Predictions of a model fitted to DFT for known or invented materials:

[ML-r²SCAN] Co₉VTa₂ (P4/mmm): transport spin polarization = -44 %
[ML-r²SCAN] Pt₂MnRh₉ (P4/mmm): transport spin polarization = 1 %
[ML-r²SCAN] Pt₇Sn₂NiMn (Pc): transport spin polarization = 31 %
[ML-r²SCAN] Rh₂CrLa (P4/mmm): transport spin polarization = -12 %
[ML-r²SCAN] DyZr₂Ge₆Ru₆ (I4/mmm) (remark: 4f moments left out): transport spin polarization = 12 %
[ML-r2SCAN+rVV10] CrCaAs (R3̄): transport spin polarization = 5 %
[ML-r²SCAN] CrWB₂ (I4̄m2): transport spin polarization = -20 %
[ML-r²SCAN] Cu₃PtSc₂ (P6₃/mmc): transport spin polarization = -2 %
[ML-r²SCAN] Mn3OsAs4 (P2/m): transport spin polarization = 48 %
[ML-r²SCAN] Rh₃Co₄LaBa (R3m): transport spin polarization = 35 %
[ML-r²SCAN] Y4RuAl (C2/c): transport spin polarization = -2 %
[ML-r²SCAN] MnPrSi (Pnma) (remark: 4f moments left out): transport spin polarization = 7 %
[ML-r²SCAN] CoBeSb (P4/nmm): transport spin polarization = 26 %
[ML-r²SCAN] Sc2Mn17C2 (C2/m): transport spin polarization = 6 %
[ML-r²SCAN] Ni2RhZn (P4/mmm): transport spin polarization = 20 %
[ML-r²SCAN] IrY₂S₅ (Pbam): transport spin polarization = -29 %
[ML-r²SCAN] IrCoCrNb (Pmmm): transport spin polarization = -10 %
[ML-r²SCAN] Au₂Cu₄Ni (I4/mmm): transport spin polarization = 26 %
[ML-r²SCAN] ZnAlPtNi (F4̄3m): transport spin polarization = 23 %
[ML-r²SCAN] Mn2V3Co4Ge2B2 (Immm): transport spin polarization = 28 %
[ML-r²SCAN] Ti6Co5Ga (P31): transport spin polarization = 56 %
[ML-r²SCAN] IrCu2Sc8 (C2/m): transport spin polarization = 25 %
[ML-r²SCAN] Ga₃Ir₄NiTi₂ (P4̄m2): transport spin polarization = 18 %
[ML-r²SCAN] Ru₂CeGe₂ (I4/mmm): transport spin polarization = -21 %